Machine-learning estimates, not calculations

At the ML-estimated HSE06 level, the complex formed by C-site Cl and C-site Cl in beta-silicon carbide (remark: shallow levels aren't counted) shows a transition level ε(4+/6+) measured from the VBM of 0.26 eV.